Sr3GeO(100) (Pnma)/Pb2ZrTiO6(110) (I4mm) [perovskite (100)] junction; ML-r2SCAN+rVV10 (remark: this method failed a lab check); work of separation: 1.74 J m⁻²
Bi2O3(010) (P21/c)/ScPdSb(110) (F-43m) junction; ML-r2SCAN+rVV10 (remark: this method failed a lab check); work of separation: 1.31 J m⁻²
VTc(100) (Pm-3m)/TiAlN2(001) (P4/mmm) [rock salt (100)] junction; ML-r2SCAN+rVV10 (remark: this method failed a lab check); work of separation: 4.81 J m⁻²
I4/mmm TaNi2(001) on C2/m Ni3Sn4(001); ML-r2SCAN+rVV10 (remark: this method failed a lab check); work of separation: 3.33 J m⁻²
Si2CN4(100) (Aea2)/InSe(0001) (P-6m2) junction; ML-r2SCAN+rVV10 (remark: this method failed a lab check); work of separation: 0.25 J m⁻²
Al(100) (Fm-3m)/Zr(0001) (P63/mmc) junction; ML-r2SCAN+rVV10 (remark: this method failed a lab check); work of separation: 3.49 J m⁻²
Li(110) (Im-3m)/SrTiO3(100) (Pm-3m) junction; ML-r2SCAN+rVV10 (remark: this method failed a lab check); work of separation: 2.14 J m⁻²
BiOBr(001) (P4/nmm)/AgInTe2(001) (I-42d) junction; ML-r2SCAN+rVV10 (remark: this method failed a lab check); work of separation: 0.14 J m⁻²
Im-3m Na(100) on Cc Cu2SnS3(010); ML-r2SCAN+rVV10 (remark: this method failed a lab check); work of separation: 1.49 J m⁻²
P63/mmc La(0001) on Pm-3m SrTiO3(110); ML-r2SCAN+rVV10 (remark: this method failed a lab check); work of separation: 2.12 J m⁻²
P-6m2 WC(11-20) on R-3 Ba2BiSbO6(11-20); ML-r2SCAN+rVV10 (remark: this method failed a lab check); work of separation: 2.45 J m⁻²
Sn(110) (I41/amd)/BaSe(100) (Fm-3m) junction; ML-r2SCAN+rVV10 (remark: this method failed a lab check); work of separation: 0.49 J m⁻²